Calculated results with some random noise added

β-Ga2O3, substitutional fluorine on the oxygen sublattice paired with sulfur replacing an oxygen atom / approximate HSE06 / E(+3/+1) − E_VBM 1.74 eV
hafnon, HfSiO4, vacant O site adjacent to a single Al atom replacing Si / approximate HSE06 / -1/-2 level, VBM-referenced 7.29 eV
m-HfO2, N_O substitution paired with interstitial F / approximate HSE06 (remark: N_O–F_i(+4) can rearrange into a lower defect; the host may rearrange around N_O–F_i(+4); N_O–F_i(+3) can rearrange into a lower defect; the host may rearrange around N_O–F_i(+3); N_O–F_i can rearrange into a lower defect) / ε(+4/+3) above the valence band maximum 0.96 eV
germanium, nearest-neighbour pair of B on the Ge sublattice and B on the Ge sublattice / approximate HSE06 / binding energy (attraction positive) for B_Ge(-1) + B_Ge(-1) → B_Ge–B_Ge(-2) -0.41 eV
α-Al2O3, nearest-neighbour configuration of C at a site normally held by O and Ca occupying one Al site / approximate HSE06 / fixed-charge binding energy (q = -1) 0.15 eV
crystalline InGaZnO4, with Ga and Zn ordered in rows, complex of Mg on the Zn sublattice and W occupying one In site at nearest-neighbour separation / approximate HSE06 / energy released by the reaction Mg_Zn(0) + W_In(+1) → Mg_Zn–W_In(+1) -0.11 eV
α-quartz SiO2, S on O's site next to interstitial H / approximate HSE06 (remark: the host may rearrange around S_O–H_i(+2)) / +2/+1 ionization level above the VBM 0.31 eV
4H-SiC, F on C's site next to Mg on Si's site / approximate HSE06 / fixed-charge binding energy for F_C(+3) + Mg_Si(-2) → F_C–Mg_Si(+1) 4.73 eV
monoclinic ZrO2 (P21/c), N occupying one O site and Ga occupying one Zr site on neighbouring sites / approximate HSE06 / binding energy (positive if they attract) (Ga_Zr(-1) + N_O(-1) → Ga_Zr–N_O(-2)) 0.18 eV
Hf0.5Zr0.5O2 in hafnia's polar orthorhombic form, with Hf and Zr in alternate (001) planes, nearest-neighbour pair of the Mg_Hf substitutional defect and Mg occupying one Hf site / approximate HSE06 (remark: the host may rearrange around Mg_Hf–Mg_Hf(0); the host may rearrange around Mg_Hf(0)) / binding energy in the neutral charge state 2.53 eV
zinc-blende GaP (F-43m), Zn_Ga-Zn_Ga pair / approximate HSE06 / binding energy when E_F lies at mid-gap -0.78 eV
bixbyite In2O3, first-neighbour pair formed by one O atom in an interstitial position and Si at a site normally held by In / approximate HSE06 / +2/+1 level, VBM-referenced 0.65 eV
silicon, Al on Si's site next to interstitial Fe / approximate HSE06 / complex binding energy with E_F at mid-gap 0.97 eV
C (Fd-3m), Sb interstitial in the +1 charge state, diamond-cubic, unpaired electrons: 2 / approximate HSE06 (remark: The final single points moved r2SCAN's barrier by +0.16 eV, so it depends on the k-points, or on which electronic state a run finds; If the spin changes on the way, to 0 unpaired electrons, the barrier in r2SCAN could be as low as 5.20 eV; If the spin changes on the way, to 0 unpaired electrons, the barrier in HSE06 could be as low as 5.27 eV) / migration barrier (in all three dimensions) 6.53 eV
cubic BN, complex of a C atom occupying a N site and Si substituting for B / approximate HSE06 / equilibrium binding energy at the conduction band's bottom 0.7 eV